Q: What does ML-r²SCAN give for Dy2MoO4(SeO3)2 (P-1)?
A: The me* is 7.7 m_0.

Q: What does ML-r²SCAN give for NaH3F4 (R-3c)?
A: The me* is 0.61 m_0.

Q: What does ML-r²SCAN+rVV10 give for Si6H14LiO8 (R3c)?
A: The me* is 4.2 m_0.

Q: What does ML-r²SCAN+U give for Li2FeNi2O5 (P1)?
A: The me* is 2.9 m_0.

Task: estimate the ML-r²SCAN+U result for Rb2CuCoF6 (C2/m).
Answer: me* 5.2 m_0

Q: What does ML-r²SCAN give for AgOsF6 (R-3)?
A: The me* is 14.6 m_0.

Q: What does ML-r²SCAN give for CsAlHfO4 (Imm2)?
A: The me* is 0.50 m_0.

Q: What does ML-r²SCAN+rVV10 give for Mg(NH3)2Bi6O10N2H6 (Fdd2)?
A: The me* is 0.46 m_0.

Task: estimate the ML-r²SCAN result for ordered In0.875Ga0.125As0.875P0.125 (Cm).
Answer: me* 0.050 m_0

Q: What does ML-r²SCAN+rVV10 give for BaSbO2At (Cmcm)?
A: The me* is 0.68 m_0.

Task: estimate the ML-r²SCAN+rVV10 result for Cs2Ca3Br8 (C2/m).
Answer: me* 0.44 m_0

Q: What does ML-r²SCAN give for Bi15GaZr8O40 (P1)?
A: The me* is 0.62 m_0.

Q: What does ML-r²SCAN+rVV10 give for MnMo2Se4S2 (Cc)?
A: The me* is 2.38 m_0.

Task: estimate the ML-r²SCAN+U result for CaEr4(PO4)4 (P1).
Answer: me* 1.42 m_0

Q: What does ML-r²SCAN+U give for Na2TlCoO4 (I-42m)?
A: The me* is 0.48 m_0.

Q: What does ML-r²SCAN+rVV10 give for RbAgH13C20I3 (R-3)?
A: The me* is 1.05 m_0.

Q: What does ML-r²SCAN give for TcTeS (F-43m)?
A: The me* is 0.60 m_0.

Q: What does ML-r²SCAN give for CaMnBi4IO12 (Pba2)?
A: The me* is 2.64 m_0.

Q: What does ML-r²SCAN give for Al32AsN31 (P-43m)?
A: The me* is 0.38 m_0.

Q: What does ML-HSE06 with spin-orbit coupling where it matters, over all directions give for La2Zr2Te7 (Fd-3m)?
A: The me* is 0.44 m_0.

Task: estimate the ML-r²SCAN result for Sr2Zn2SeSO2 (Pnma).
Answer: me* 0.29 m_0

Task: estimate the ML-r²SCAN+rVV10 result for Rb2TiBr2Cl4 (Pm).
Answer: me* 4.0 m_0

Q: What does ML-r²SCAN+rVV10 give for ordered Ba1.5Sr1.5Mg0.5Hg0.5S4 (P21/c)?
A: The me* is 0.54 m_0.

Task: estimate the ML-r²SCAN+U result for TiCO3 (C2/c).
Answer: me* 3.8 m_0